Machine-learning estimates (not simulated directly)

ML-DFT (r2SCAN) run on BaSr7Ca24As8 in R-3m, no. 166 finished: L* = 62.7
ML-DFT (r2SCAN) run on CaAg4Al8In in Immm finished: daylight transmittance of a 10 nm film = 16.3 %
ML-r2SCAN+U+rVV10 shifted to the HSE06 gap run on Sc2VCl5 in Fmm2, no. 42 finished: birefringence (λ = 589 nm) = 0.75
ML-DFT (r2SCAN) run on MgTaCoZn in P4mm finished: imaginary part of the interband dielectric function at 0.75 eV = 33.5
ML-DFT (r2SCAN) run on MnGaPd9Pt in P-62m, no. 189 finished: imaginary part of the interband dielectric function at 0.75 eV = 66
ML-DFT (r2SCAN) run on Sc2Cu2Ga in Immm, no. 71 finished: negative ratio of transverse to axial strain = 0.321
ML-DFT (r2SCAN) run on Co4IrNi4 in Cmmm, no. 65 finished: V/N = 11.2 Å³/atom
ML-r2SCAN and HSE06 run on MnAl2SeS3 in P1, no. 1 finished: optical birefringence = 0.027